formula & method & electron barrier [eV] \\
\hline
Re(0001) coating on LiGaO2(100) (β-NaFeO2 type) & ML-r²SCAN+rVV10 with HSE06 band edges & 1.60 \\
W(110) coating on La2O3(0001) (A-type sesquioxide type) & ML-r²SCAN+rVV10 with HSE06 band edges & 1.45 \\
TiN(001) coating on HfGeO4(001) (scheelite type) & ML-r²SCAN+rVV10 with HSE06 band edges & 1.32 \\
TiN(001) coating on YTaO4(010) (M′-fergusonite type) & ML-r²SCAN+rVV10 with HSE06 band edges & 0.55 \\